Output of a DFT surrogate for materials that may not exist

At the ML-r2SCAN level, CaAuGaO4 [P212121] shows a shear elastic modulus of 43.3 GPa.
According to ML-r2SCAN+rVV10 with HSE06 band edges, the BeSe(100)/hexagonal MoS2(0001) heterojunction has a valence-band offset (BeSe minus MoS2) of 0.48 eV.
According to ML-r2SCAN, a (10-10)-oriented surface of hexagonal gallium vanadium carbide GaV2C [#194] has a work function φ of 4.29 eV.
At the ML-r2SCAN+rVV10 level, monoclinic scandium vanadium iron arsenide Sc2VFeAs3 [#11] shows a bulk modulus K of 98 GPa.
At the ML-r2SCAN+rVV10 with HSE06 band edges level, the GdScO3(001)/InGaN2(100) [wurtzite (11-20)] heterojunction (remark: 4f levels left out) shows a valence-band offset (GdScO3 minus InGaN2) of -1.60 eV.
At the ML-r2SCAN+rVV10 level, the (10-12) surface of LaMgCu2N2 [P-3m1] shows a work function φ of 3.01 eV.
According to ML-r2SCAN, the (0001) surface of LiScSr2Sn2 [P-3m1] has a surface energy γ of 0.61 J/m².
According to ML-HSE06+SOC, InAs0.9375Sb0.0625/GaP on GaAs0.9375Sb0.0625(001) (remark: this method failed a lab check) has a valence-band offset (InAs0.9375Sb0.0625 minus GaP) of 0.68 eV.
At the ML-r2SCAN level, monoclinic potassium rhodium fluoride KRhF4 [#15] shows a m_h* of 6.3 m0.
According to ML-r2SCAN+D3, a-Al8Ge2Se18Te72 (remark: a learned potential made the glass) has an estimated band gap excluding tail states of 0.98 eV.
According to ML-r2SCAN+rVV10 with HSE06 band edges, Im-3m Mo(110) on I41/a BaMoO4(101) (remark: this method failed a lab check) has a Schottky barrier to the conduction band of 0.70 eV.
At the ML-r2SCAN+rVV10 with HSE06 band edges level, the Tl(0001)/BiOCl monolayer junction (remark: this method failed a lab check) shows a Schottky barrier to the conduction band of -0.42 eV.
At the ML-r2SCAN level, triclinic Y2Se2S [#1] shows an average linear thermal expansion coefficient at 300 K of 10.5 ppm/°C.
According to ML-HSE06+SOC, the AlSb/In0.8125Al0.1875As0.8125Sb0.1875 interface, (001) orientation, at the in-plane lattice constant of InP (remark: this method failed a lab check) has a conduction-band offset (In0.8125Al0.1875As0.8125Sb0.1875 minus AlSb) of -0.76 eV.
At the ML-r2SCAN level, a (10-10)-oriented surface of hexagonal Ta4GeC3 [#194] shows a surface energy γ of 2.03 J/m².
At the ML-r2SCAN level, cubic magnesium indium bismuth arsenide Mg2In24Bi3As25 [#216] (remark: without LO-TO splitting) shows a highest-frequency Γ mode without LO–TO splitting of 248 cm^-1.